ML-DFT (r2SCAN) predicts that tetragonal Nb4Ir5In (space group P4/mmm) has a Re εr at 633 nm wavelength of 11.6. ML-r2SCAN+U gives orthorhombic La7VO7Se5 (space group Cmcm) (T = 300 K) a median heat-carrier MFP of 18.5 nm. ML-r2SCAN with HSE06 band edges gives a missing oxygen atom (VO) in monoclinic La(OH)2I (space group P21/m) (at the allowed chemical potentials that minimize its formation energy) (remark: further charges may be stable) an E_f(q = -1, EF = E_VBM) of 5.73 eV. ML-DFT (r2SCAN) gives tetragonal CaPd4Zn2 (space group I4/mmm) an elastic modulus c44 of 37.2 GPa.